Estimates, from a fitted model

# ML-estimated bandgap [electron volts]; ML-estimated energy of formation [eV/atom]; ML-estimated atomic volume [Å³]; ML-estimated Debye temperature Θ_D [K]; ML-estimated high-frequency permittivity
CuRb4Sb2Cl12 (C2/m): 1.3, -1.51, 30, 164, 3.6
As2FeS3.5Se0.5: 1.2, -0.30, 21, 253, 9
FeMnP2Se6: 1.6, -0.41, 23, 193, 8
Sr2Y0.9Li0.1NbO6: 4.0, -3.38, 13.9, 466, 4.2
Sn3I2N3Cl5: 2.4, -0.43, 28, 144, 4.4
CdMg3Yb6S13: 2.6, -1.91, 23, 262, 5.0
Rb2Pb0.89Au0.06I5.94: 1.6, -0.98, 44, 97.2, 4.8
TiSCl: 1.4, -1.75, 21, 263, 5.9